Surrogate-model predictions

According to ML-predicted HSE06, a pair made of the vanadium interstitial and the hydrogen interstitial in anatase (TiO2) (remark: shallow levels aren't counted) has a (3+/4+) level's depth below the conduction band minimum of 1.05 eV. According to estimated r2SCAN, Ga on the P site paired with a P vacancy, q = -1 in InP (space group F-43m) (zinc-blende) has an energy barrier for diffusion (excluding formation) of 2.21 eV. At the ML-HSE06 level, Al on C's site next to Ti on C's site in 4H-SiC (remark: shallow levels aren't counted) shows a ε(+2/+1) above the valence band maximum of 0.63 eV. According to surrogate r2SCAN, Co_int, q = +2 in rock-salt MgO has a hopping barrier for long-range diffusion of 0.59 eV. At the ML-predicted HSE06 level, a Be interstitial next to an extra, interstitial C atom in diamond cubic Si (space group Fd-3m) (remark: shallow levels aren't counted) shows a +1/0 charge-state transition energy above the VBM of 0.56 eV. According to estimated HSE06, a complex of a Zr atom occupying a Ga site and an extra, interstitial F atom in wurtzite GaN (space group P63mc) has an equilibrium binding energy at mid-gap of 1.04 eV. According to surrogate r2SCAN, H in interstitial configuration in NiSi2 (fluorite-type) has an energy barrier for diffusion (excluding formation) of 0.51 eV. At the ML-predicted HSE06 level, F at a site normally held by O adjacent to La occupying one Hf site in polar orthorhombic HfO2 (space group Pca21) (remark: shallow levels aren't counted) shows a ε(+1/0) above the valence band maximum of 0.56 eV. According to ML-HSE06, C occupying one N site with substitutional Mg on the B site as its nearest neighbour in bulk hexagonal BN has a neutral binding energy of 1.25 eV. According to estimated HSE06, Cl substituting for O immediately neighbouring one Mo atom in place of a host Ga atom in beta-Ga2O3 (remark: shallow levels aren't counted) has a +2/+1 thermodynamic level (from VBM) of 2.57 eV. At the estimated r2SCAN level, interstitial Pd atoms, q = +2 in WSe2 (bulk 2H) shows a diffusion barrier of 1.13 eV. At the ML-predicted HSE06 level, As on Al's site next to Sb on La's site in rhombohedral LaAlO3 (space group R-3c) shows an energy gain upon As_Al(-2) + Sb_La(-2) → As_Al–Sb_La(-4) of 0.23 eV. According to ML-estimated HSE06, a complex of the Al-on-Si substitution and Ba substituting for Si at nearest-neighbour separation in β-Si3N4 (space group P63/m) has an energy lowering upon pairing, Al_Si(-1) + Ba_Si(0) → Al_Si–Ba_Si(-1) of 0.47 eV. According to surrogate r2SCAN, the -1 state of Bi atom at an interstitial site in ZrO2 (monoclinic) has a migration barrier of 1.78 eV. At the estimated HSE06 level, a complex of iron on the zirconium site and substitutional tantalum on the hafnium sublattice in Hf0.5Zr0.5O2 in hafnia's polar orthorhombic form, with Hf and Zr in alternate (001) planes shows a fixed-charge binding energy for Fe_Zr(-2) + Ta_Hf(0) → Fe_Zr–Ta_Hf(-2) of 0.24 eV. At the ML-estimated HSE06 level, a complex of an extra Li atom between lattice sites and the O_C substitutional defect at nearest-neighbour separation in cubic diamond (C) shows a binding energy (positive if they attract) (O_C(-1) + Li_i(+1) → O_C–Li_i(0)) of 4.07 eV.